Q: What does ML-HSE06 hybrid DFT give for In2HgCl2 (P21/m)?
A: The predicted bandgap is 0.00 eV.

Q: What does ML-HSEsol give for Mg8Cd7PbPd16P32 (P-4)?
A: The predicted bandgap is 0.00 eV.